ML-r²SCAN+rVV10 with HSE06 band edges gives anti-bixbyite Mg3P2 (110) covered by orthorhombic Cu2SnTe3 (010) (remark: this method failed a lab check) an electron barrier of 0.84 eV.

ML-r²SCAN+rVV10 with HSE06 band edges predicts that A-type Nd2O3 (0001) covered by Heusler Co2FeSi (110) (remark: this method failed a lab check; 4f levels left out) has an electron barrier of 2.02 eV.

ML-r²SCAN+rVV10 with HSE06 band edges predicts that rock-salt LiF (100) covered by TaN (10-10) [P-6m2] (remark: this method failed a lab check) has an electron barrier of 5.58 eV.

ML-r²SCAN+rVV10 with HSE06 band edges gives monoclinic Lu2WO6 (100) covered by bcc Na (110) (remark: this method failed a lab check) an electron barrier of 0.47 eV.